{"formula": "LiLa₄PIrPd₁₂", "sg": "Cm, no. 8", "xc": "ML-r²SCAN", "lowest plasmon [eV]": 10.4}
{"formula": "V₂Mo", "sg": "C2/m, no. 12", "xc": "ML-r²SCAN", "lowest plasmon [eV]": 10.9}
{"formula": "YMg₄Ga₈", "sg": "I4/mmm, no. 139", "xc": "ML-r²SCAN", "lowest plasmon [eV]": 13.5}
{"formula": "TaV₃Tc₂Mo₁₂", "sg": "P4mm, no. 99", "xc": "ML-r²SCAN", "lowest plasmon [eV]": 11.1}